{"compound": "NaAgMnO3", "space_group": "I213", "method": "ML-r²SCAN+U", "electron effective mass m* [m_e]": 2.02}